- SrOHF (100) [Pnma, no. 62]: ML-DFT (r2SCAN) predicted surface electronic gap 4.93 eV
- Bi3InO6 [R-3], (21-34) surface: ML-DFT (r2SCAN) predicted surface electronic gap 2.49 eV
- Ba2Ge2Te5 [Pna21], (100) surface: ML-r2SCAN+rVV10 predicted surface electronic gap 0.95 eV
- Sr2NiS3O9 (1-10) [P-1, no. 2]: ML-r2SCAN+U predicted surface electronic gap 2.98 eV